Estimates from a network trained on simulations for real and hypothetical materials (not simulated directly):

ML-r2SCAN meta-GGA run on Se₃₄As₂₄Te₂₂Ga₂₀ glass (remark: a learned potential made the glass) finished: DC dielectric constant = 16